Estimated by a model fitted to DFT

monoclinic HfO2 (P21/c), F on O's site next to interstitial Cr / ML-estimated HSE (remark: shallow levels aren't counted) / transition level above valence band (+4/+3) 1.94 eV
zircon-type ZrSiO$_{4}$, $\mathrm{V_{O}}$-$\mathrm{Ca_{Si}}$ complex / estimated HSE (remark: shallow levels aren't counted) / transition level above valence band (0/-2) 4.75 eV